Task: estimate the ML-r2SCAN result for Mg2TmNi9 in R-3m.
Answer: minimum unscreened plasma frequency 3.2 eV